This document contains no calculations or measurements, only machine-learned estimates of what each named method would give. Some random noise has been added.

Entry for Ta at a site normally held by Ga and the Nb-on-Ga substitution on neighbouring sites in GaAs (F-43m): ML-estimated HSE06 binding energy (neutral pair relative to its separate neutral parts, positive if bound) = 1.1 eV.
The predicted defect-pair binding energy (all species neutral, positive for attraction) for the Ti interstitial as a nearest neighbour of substitutional H on the O site in ZnO, using ML-estimated HSE06, is 0.9 eV.
The short answer is that the ML-estimated HSE06 binding energy (cost of moving the two defects far apart, all species neutral) for one W atom in place of a host Al atom paired with a single Al vacancy at nearest-neighbour distance in zinc-blende AlAs is 0.7 eV.
The predicted pair binding energy (energy of the isolated neutral defects minus that of the neutral pair) for a complex of substitutional O on the Se site and an empty Se lattice site at nearest-neighbour separation in monolayer WSe2, using ML-estimated HSE06, is 0.3 eV.
When a complex of interstitial Au and substitutional Br on the O site at nearest-neighbour separation in tetragonal SrTiO3 is treated with ML-estimated HSE06, the pair stabilization energy (energy saved by combining two neutral defects into a neutral complex) is 1.5 eV.
We report the ML-estimated HSE06 neutral-pair binding energy for the 1NN complex of the N-on-O substitution with Ta at a site normally held by Zr in ZrO2 (P21/c) as 3.4 eV.
ML-estimated HSE06 pair dissociation energy (energy needed to split the neutral pair into isolated neutral defects) for the nearest-neighbour pair of an extra W atom between lattice sites and one Na atom in an interstitial position in ZnTe: 0.8 eV.
The ML-estimated HSE06 prediction for the pairwise binding energy of Cd at a site normally held by Zn directly beside one Ru atom in an interstitial position in ZnS (remark: all defects neutral) is about 0.6 eV.
The ML-estimated HSE06 result for the neutral binding energy (referenced to the two isolated neutral defects, positive if pairing is favoured) of one Hf atom in place of a host Ga atom and one Ge atom in place of a host Ga atom in adjacent positions in the β-Ga2O3 lattice is 0.2 eV.
The binding energy (cost of moving the two defects far apart, all species neutral) that ML-estimated HSE06 assigns to Se occupying one O site paired with substitutional C on the Zr site at nearest-neighbour distance in Hf0.5Zr0.5O2 in hafnia's polar orthorhombic form, with Hf and Zr in alternate (001) planes is 0.87 eV.
For the pair binding strength (energy by which the neutral pair lies below its separate neutral constituents) of MoS2 (P63/mmc) with a single O atom replacing S sitting right next to the La_Mo substitutional defect, ML-estimated HSE06 yields 0.82 eV.
This section concerns the Ba_Sr substitutional defect and a single Cu interstitial side by side in tetragonal SrTiO3, whose binding energy (separated minus paired, all defects neutral) in ML-estimated HSE06 is 0.6 eV.
Evaluating the pair dissociation energy (energy needed to split the neutral pair into isolated neutral defects) for the Te_O substitutional defect and the Pt_Y substitutional defect side by side in bixbyite Y2O3 with ML-estimated HSE06 gives 2.2 eV.
For a single Cl interstitial with W at an interstitial site as its nearest neighbour in ZnSe (remark: all defects neutral), we find the ML-estimated HSE06 pair binding energy to be 2.1 eV.
